Estimates, from a fitted model

- Ta0.243Hg0.567CoSb (space group F-43m): ML-estimated lattice thermal conductivity ~ 1.93 W m⁻¹ K⁻¹